At the ML-HSE06 level, Sc3Ti4Al4InO20 in #21 shows a predicted band gap of 4.56 eV.

At the ML-HSE06 level, Ba2HfZnNiP3 in P-4 shows a predicted band gap of 0.00 eV.

At the ML-HSE06 level, BaMgAsF in #129 shows a predicted band gap of 2.26 eV.

At the ML-HSE06 level, Se8S3 in R32 shows a predicted band gap of 2.15 eV.

According to ML-DD-r2SCANH with spin-orbit coupling, C16H38I2N4O2 in #2 has a predicted band gap of 7.50 eV.

At the ML-G0W0 with spin-orbit coupling level, Na2Sr3I8 in #166 shows a predicted band gap of 6.08 eV.

At the ML-HSE06 level, Y3RhGe3 in #12 shows a predicted band gap of 0.00 eV.

According to ML-HSE06, LiZn3 in #62 has a predicted band gap of 0.00 eV.